Q: What does ML-DFT-HSE06 give for Sr4In4SiSe12 [P-421c]?
A: The electronic contribution to the dielectric constant is 5.99.